Machine-learning estimates, not calculations

Crystal  Symmetry  System  Theory  Remark  Result
monoclinic HfO2  P21/c  Ba_Hf-Cr_i pair  surrogate HSE06  -  association energy for Ba_Hf(-2) + Cr_i(-1) → Ba_Hf–Cr_i(-3) -0.03 eV
theta-Al2O3  C2/m  Cd on Al's site next to W on Al's site  surrogate HSE06  -  binding energy (positive if they attract) (Cd_Al(-1) + W_Al(-1) → Cd_Al–W_Al(-2)) -0.28 eV
β-Si3N4  -  nearest-neighbor pair of a Na interstitial and Al substituting for Si  estimated HSE06  -  binding energy (positive if they attract) (Al_Si(0) + Na_i(+1) → Al_Si–Na_i(+1)) 0.17 eV
HfZrO4  Pc  nearest-neighbour pair of Si substituting for Zr and Al substituting for Zr, an ordered alloy  ML-estimated HSE06  -  binding energy (positive if they attract) (Fermi level at mid-gap) 0.65 eV
2H-AlN  -  1NN complex of a single N vacancy with Mn occupying one Al site  ML-predicted HSE06  shallow levels aren't counted  E(-1/-2) − E_VBM 5.11 eV
cubic In2O3  -  nearest-neighbour configuration of substitutional La on the In site and one Mg atom in place of a host In atom  ML-HSE06  shallow levels aren't counted  ε(0/-1) referenced to the valence band edge 1.01 eV
2H-MoS2  P63/mmc  P on Mo's site next to interstitial N  estimated HSE06  -  binding energy of the pair in charge state 0 1.49 eV
diamond (C)  -  pair made of a substitutional Ge dopant and the vanadium interstitial  ML-estimated hybrid DFT (HSE06)  shallow levels aren't counted  (0/1-) charge transition level above the VBM 4.43 eV
α-quartz SiO2  -  one Ca atom in place of a host Si atom immediately neighbouring one P atom in place of a host O atom  ML-predicted HSE06  -  binding energy of the complex formed via Ca_Si(-2) + P_O(0) → Ca_Si–P_O(-2) 0.98 eV
4H-SiC  P63mc  S on Si's site next to Sb on Si's site  ML-HSE06  -  binding energy when E_F lies at mid-gap -0.67 eV
baddeleyite (ZrO2)  -  complex of substitutional Mg on the Zr site and Re on the Zr sublattice at nearest-neighbour separation  ML-estimated HSE06  shallow levels aren't counted  transition level above valence band (+1/0) 2.6 eV
alpha-GaN  -  Hf_Ga-Mg_Ga pair  surrogate HSE06  -  binding energy for E_F pinned at mid-gap 0.54 eV
cubic ZnTe  -  antimony substituting for zinc beside beryllium in place of one zinc atom  ML-estimated HSE06  -  binding energy associated with Be_Zn(0) + Sb_Zn(-1) → Be_Zn–Sb_Zn(-1) 0.19 eV
β-Ga2O3  -  V_Ga-V_Ga pair  ML-estimated HSE06  -  binding energy at E_F = mid-gap 0.56 eV
SiGe, ordered as zinc blende (the real alloy is random)  -  Co_Ge-V_Ge pair  surrogate HSE06  -  binding energy when E_F lies at the conduction band's bottom 0.34 eV
hexagonal La2O3  -  chlorine replacing an oxygen atom paired with zinc in place of one lanthanum atom  ML-estimated HSE06  shallow levels aren't counted  transition level above valence band (+2/0) 0.78 eV
zinc-blende InP  -  Na_In substitutional defect and Zr occupying one In site on neighbouring sites  estimated HSE06  shallow levels aren't counted  E(0/-1) − E_VBM 0.12 eV
bixbyite Sc2O3  -  La on Sc's site next to Li on Sc's site  estimated HSE06  -  binding energy (attraction positive) for La_Sc(0) + Li_Sc(0) → La_Sc–Li_Sc(0) 0.83 eV
silicon  -  interstitial In atom with charge 0  ML-predicted HSE06  -  hopping barrier for long-range diffusion 1.41 eV
zincite (ZnO)  -  Ge_Zn substitution paired with a V_O vacancy  ML-estimated HSE06  shallow levels aren't counted  (+4/+2) level measured from the valence band maximum 0.45 eV
germanium  -  P on Ge's site next to interstitial K  estimated HSE06  -  pair binding energy at total charge 0 0.13 eV
zircon, ZrSiO4  -  interstitial Cl atom directly beside a single Nb atom replacing Si  surrogate HSE06  shallow levels aren't counted  transition level for 0/-1 relative to the VBM 5.01 eV
crystalline InGaZnO4, with Ga and Zn ordered in rows  -  K at a Ga site paired with a La_Zn substitution  ML-estimated HSE06  -  binding energy for E_F pinned at mid-gap 0.78 eV
cubic BN  -  complex of one B atom in an interstitial position and a single Ag atom replacing B at nearest-neighbour separation  ML-estimated HSE06  shallow levels aren't counted  +1/0 thermodynamic level (from VBM) 0.91 eV
CaF2  Fm-3m  Ta_Ca substitutional defect as a nearest neighbour of Ga occupying one Ca site  ML-HSE06  shallow levels aren't counted  position of the 0/-1 level above the VBM 8.14 eV
GeO2  P42/mnm  migration of interstitial antimony, rutile, charge +5  ML-predicted HSE06  -  migration barrier 2.1 eV